{"compound": "Ni10Sc12Zr18N5", "space_group": "R-3m", "method": "ML-DFT-r2SCAN", "bulk modulus B [GPa]": 122}
{"compound": "Na3GeTe3", "space_group": "P21/c", "system": "(021) slab", "method": "ML-r²SCAN+rVV10", "VBM depth below vacuum [eV]": 4.30}
{"compound": "Si0.1875Ge0.78125Sn0.03125/GaAs0.6875P0.3125 on GaAs(110)", "method": "ML-HSE06 + SOC", "remark": "this method failed a lab check", "electron barrier from Si0.1875Ge0.78125Sn0.03125 into GaAs0.6875P0.3125 [eV]": 0.13}
{"compound": "Pm-3m Ba3SnO(100) on Pm-3n V3Sn(111)", "method": "ML-r²SCAN+rVV10", "remark": "this method failed a lab check", "work of separation [J/m²]": 2.07}
{"compound": "NZP-type TlZr2P3O12", "method": "ML-DFT-r2SCAN", "bulk modulus B [GPa]": 120}
{"compound": "ZrTe3 in contact with AlN(0001)", "method": "ML-DFT-r2SCAN", "interfacial energy γ [J/m²]": 1.69}
{"compound": "LuSb3O6", "space_group": "Pc", "method": "ML-PBEsol+U", "remark": "without LO-TO splitting", "ω_max(Γ) [1/cm]": 738}
{"compound": "CdCa2SeS2", "space_group": "Cmcm", "system": "(101) slab, from the bulk band edges", "method": "ML-r²SCAN+rVV10", "VBM depth below vacuum [eV]": 5.33}
{"compound": "crystalline Hf3VN4/a-ZrO2, with 2 interfacial O atoms per nm²", "method": "ML-DFT-r2SCAN", "remark": "a learned potential made the glass", "W_sep (unrelaxed) [J/m²]": 4.60}
{"compound": "amorphous Ge37Si5S43Se15", "method": "ML-DFT-r2SCAN", "remark": "a learned potential made the glass", "ε(0)": 12.1}
{"compound": "MoTi5Sc2N8", "space_group": "P63/mmc", "system": "(11-20) slab", "method": "ML-DFT-r2SCAN", "surface energy per unit area [J/m²]": 2.17}
{"compound": "junction between Hg0.6875Cd0.0625Mg0.25S0.6875Te0.3125 and ZnTe, (001) orientation, at the in-plane lattice constant of Al0.1875Ga0.8125Sb", "method": "ML-HSE06 + SOC", "remark": "this method failed a lab check", "electron barrier from Hg0.6875Cd0.0625Mg0.25S0.6875Te0.3125 into ZnTe [eV]": 1.60}